Values estimated by a neural network

Crystal  Symmetry  Functional  Surface energy γ [J m⁻²]
In2FeLa(150) slab  #63  ML-r2SCAN  0.86
Sc2K2O5(010) slab  #74  ML-r2SCAN  0.58
Y2Cd9O12(0001) slab  #164  ML-r2SCAN  0.63
Mn2PtLi(10-13) slab  #164  ML-r2SCAN  1.32